Machine-learning estimates, not calculations

Q: What does ML-r2SCAN+rVV10 give for F-43m CdTe(111)A on R-3m SmSI(0001)?
A: The work of separation is 0.25 J/m².

Task: estimate the ML-r2SCAN+rVV10 result for Ti₂AlN(0001) [P6₃/mmc] on Ru₄Si₃(001) [Pnma].
Answer: work of separation 5.08 J/m²

Task: estimate the ML-r2SCAN+rVV10 result for TlInSe₂(100) [I4/mcm] on ZnSe(111)A [F4̄3m].
Answer: work of separation 0.35 J/m²

Task: estimate the ML-r2SCAN+rVV10 result for TiGa₃(112) [I4/mmm] on LaTe(100) [Fm3̄m].
Answer: work of separation 1.34 J/m²

Task: estimate the ML-r2SCAN+rVV10 result for Ni₅Ge₃(100) [C2] on Co₂FeAl(111) [Fm3̄m].
Answer: work of separation 4.07 J/m²

Task: estimate the ML-r2SCAN+rVV10 result for Hf₅Ge₃(101̄0) [P6₃/mcm] on PtSi(101) [Pnma].
Answer: work of separation 3.81 J/m²

Task: estimate the ML-r2SCAN+rVV10 result for NbGa₃(112) [I4/mmm] on Ga₂O₃(011̄2) [R3̄c] (remark: this method failed a lab check: work of separation).
Answer: work of separation 1.69 J/m²

Task: estimate the ML-r2SCAN+rVV10 result for LaAlO₃(0001) [R3̄c] on LiO(0001) [P6₃/mmc].
Answer: work of separation 1.2 J/m²

Q: What does ML-r2SCAN+rVV10 give for I4/mcm Ta2Si(112) on Pm-3m HfIr3(111)?
A: The work of separation is 5.13 J/m².

Task: estimate the ML-r2SCAN+rVV10 result for a film of Rh(001) on Ni₂B(101) (remark: this method has passed no lab check, and failed one on pairs that react).
Answer: work of separation 4.61 J/m²

Q: What does ML-r2SCAN+rVV10 give for HfO₂(001) [P4₂/nmc] on GeTe(112̄0) [R3m]?
A: The work of separation is 0.37 J/m².

Task: estimate the ML-r2SCAN+rVV10 result for Cu₂ZnGeTe₄(001) [I4̄] on SnSe(010) [Cmcm].
Answer: work of separation 0.59 J/m²